Ca2Zn0.3P2Cd0.7's ML-estimated band gap is 1.66 electronvolts.
Cu3 Nb1 S1 Se3 (R3m) (ML-estimated band-gap energy: 1.8 eV)
Product: Nb1 Se7 Tb3
ML-estimated bandgap: 0.40 electronvolts
The reference value for the ML-estimated band gap of Sn0.97Cu0.03Se is 0.43 eV.